Surrogate-model predictions for known or invented materials (not calculations)

ML-DFT-r2SCAN gives YLaAs2O8 (space group No. 2) a κL (avg., isotopically pure, 300 K, r2SCAN-BTE) of 2.69 W/mK. ML-DFT-r2SCAN gives ZnMg2Se2S(1 0 -1) (space group No. 4) a surface energy per unit area of 0.48 J m-2. ML-DFT-r2SCAN gives Ga3PtLa3Si2 (space group No. 189) a shear modulus of elasticity of 31.6 GPa. ML-r²SCAN+rVV10 gives the (0001) surface of RbLuTe2 (space group R-3m) (from the bulk band edges) an IP of 1.72 eV. ML-DFT-r2SCAN gives crystalline ReFe on ZrO2, with 4.5 O/nm² at the interface (remark: a learned potential made the glass) a rigid work of separation of 2.48 J m-2. ML-r²SCAN with HSE06 band edges predicts that boron substituting for iodine (B_I) in C8H7CuIN3 (space group No. 2) (remark: further charges may be stable) has a donor level (+/0) above Ev of 0.45 eV. ML-DFT-r2SCAN gives crystalline Mo3Rh on SiO2 (remark: a learned potential made the glass; this method failed a lab check) an eWF of 4.31 eV. ML-DFT-r2SCAN predicts that AlAuCa4 (space group No. 11) has a B0 of 30.5 GPa. ML-r²SCAN+rVV10 with HSE06 band edges predicts that scandium substituting for yttrium (Sc_Y) in AuYBaTeSe2 (space group No. 63) (in the growth that favours it most) (remark: further charges may be stable) has a formation energy for EF in the middle of the band gap of 0.20 eV. ML-r²SCAN with HSE06 band edges gives ScNi/GaP (110) (remark: this method failed a lab check) an electron barrier height of 1.01 eV. ML-DFT-r2SCAN predicts that V3Pt/AlN (0001) has an energy per unit interface area of 2.45 J m-2. ML-DFT-r2SCAN predicts that Mg2HgS3(3 3 1) (space group No. 43) (from the bulk band edges) has an IP of 6.49 eV. ML-DFT-HSE06 predicts that OsCeSr2O6 (space group No. 225) has a predicted VBM–CBM gap of 0.82 eV. ML-r²SCAN+rVV10 predicts that monolayer ZrSe3 on NiSi2(111) has an unrelaxed W_sep of 0.99 J m-2. ML-DFT-r2SCAN gives Au5Pd10Ho2CeN3 (space group No. 123) a B0 of 158 GPa. ML-r²SCAN on a learned potential's paths gives Al migration by the vacancy mechanism in Ba4Al6O13 (space group P63mc) (charge: 3, path: the easiest) a migration energy of 2.00 eV.